- Sr4Sc2Mo3O16 [I-4], (100) surface: an ML model of the study of adsorption in HSE06 (starting from r²SCAN's structures) CO adsorption energy (HSE06) -0.61 eV
- Ca<sub>4</sub>Sb<sub>2</sub>O(001)/MgSe(100) heterostructure: ML-r²SCAN+rVV10 with HSE06 band edges valence band offset of Ca<sub>4</sub>Sb<sub>2</sub>O with respect to MgSe 1.43 eV
- RhRuLa<sub>2</sub>Te<sub>6</sub> [Pmn2<sub>1</sub>]: ML-r²SCAN+rVV10 predicted electronic band gap 0.00 eV
- ScMg<sub>4</sub>AgS<sub>6</sub> [Fddd]: ML-DD-r²SCANH with spin-orbit coupling predicted electronic band gap 2.95 eV
- monolayer α-In2Se3 (octahedral In down) on Nb(100): ML-r²SCAN+rVV10 with HSE06 band edges (remark: this method failed a lab check) barrier height Φ<sub>Bn</sub> 0.08 eV
- Sn<sub>2</sub>Mo<sub>3</sub>N(110) slab [P4<sub>1</sub>32]: an ML model of the study of adsorption in HSE06 (starting from r²SCAN's structures) energy of hydrogen adsorption with the Heyd–Scuseria–Ernzerhof (HSE06) functional -0.82 eV
- TlRbTeSe<sub>4</sub> [Cm]: ML-r²SCAN and r²SCAN+rVV10 electronic contribution to the dielectric constant 9.5
- Ir<sub>4</sub>MgLa [F-43m]: ML-r²SCAN E<sub>form</sub> -0.49 eV atom⁻¹
- Ru<sub>3</sub>Zn<sub>3</sub>V<sub>2</sub>O<sub>14</sub> [C2/m], point defect F<sub>i</sub>, in the growth that favours it most: ML-r²SCAN with HSE06 band edges (remark: further charges may be stable) midgap formation energy 1.78 eV
- Fe<sub>3</sub>Ta electrode on Al<sub>2</sub>O<sub>3</sub>: ML-r²SCAN (remark: a learned potential made the glass) unrelaxed W<sub>sep</sub> 2.49 J m⁻²
- amorphous TiO<sub>2</sub>–Lu<sub>2</sub>O<sub>3</sub>–SnO<sub>2</sub>–In<sub>2</sub>O<sub>3</sub> (53.7 mol% TiO<sub>2</sub>, 14.6 mol% Lu<sub>2</sub>O<sub>3</sub>, 24.4 mol% SnO<sub>2</sub>, 7.3 mol% In<sub>2</sub>O<sub>3</sub>): ML-r²SCAN+rVV10 (remark: a learned potential made the glass) Young's modulus 120 GPa
- GaSn<sub>5</sub>Y<sub>6</sub> [Cmmm]: ML-r²SCAN E<sub>form</sub> -0.79 eV atom⁻¹
- K3Mn5Br4Cl9 [R32]: ML-r²SCAN+U+rVV10 valence-band hole effective mass 6.3 m₀
- Ta<sub>2</sub>Ca<sub>3</sub>Se<sub>4</sub> [P-3m1]: ML-GGA-PBEsol E<sub>form</sub> -1.27 eV atom⁻¹
- SnPbK4Ge2 [I-4, No. 82]: ML-r²SCAN+rVV10 valence-band hole effective mass 1.04 m₀
- GaN covered by Y<sub>0.6</sub>Ti<sub>0.4</sub>O<sub>1.46</sub>N<sub>0.16</sub>: ML-r²SCAN with hybrid band edges (remark: a learned potential made the glass; this method failed a lab check) conduction band offset of Y<sub>0.6</sub>Ti<sub>0.4</sub>O<sub>1.46</sub>N<sub>0.16</sub> with respect to GaN 1.06 eV
- HfMgN<sub>2</sub> [R-3m]: ML-r²SCAN valence-band hole effective mass 0.75 m₀
- PdNi<sub>2</sub>F<sub>6</sub> [P-31m]: ML-HSE electronic contribution to the dielectric constant 2.74
- amorphous Ta<sub>2</sub>O<sub>5</sub>–Bi<sub>2</sub>O<sub>3</sub> (62 mol% Ta<sub>2</sub>O<sub>5</sub>, 38 mol% Bi<sub>2</sub>O<sub>3</sub>): ML-r²SCAN+rVV10 (remark: a learned potential made the glass) density ρ 8.18 g/cc
- Al<sub>2</sub>Ir(021) slab [Pnma]: ML-GGA-PBEsol work function φ 4.30 eV
- WLuSr<sub>2</sub>O<sub>6</sub> [P-1]: ML-r²SCAN+U conduction-band effective mass 0.95 m₀
- PbSe(100) with a Mo<sub>5</sub>Si<sub>3</sub>(100) overlayer: ML-r²SCAN+rVV10 with HSE06 band edges (remark: this method failed a lab check) barrier height Φ<sub>Bn</sub> -0.15 eV
- Y<sub>2</sub>FeSe<sub>5</sub> [C2/c]: ML-r²SCAN (remark: without LO-TO splitting) ω<sub>max</sub>(Γ) 241 cm^-1
- Ag8CuMg15Al7TiS32 [P1], (100) surface: ML-r²SCAN surface energy 0.65 J m⁻²